| Formula | Method | Remark | Work of separation [J/m²] |
|---|---|---|---|
| TaB(101)–Co(0001) interface | ML-r2SCAN+rVV10 | this method failed a lab check | 4.39 |